Calculated results with some random noise added

[approximate HSE06 hybrid DFT] baddeleyite-type HfO2, substitutional Sc impurity at the Hf site (remark: the host may rearrange around Sc_Hf(+1)): charge-state transition level (+1/0) referenced to the VBM = 0.02 eV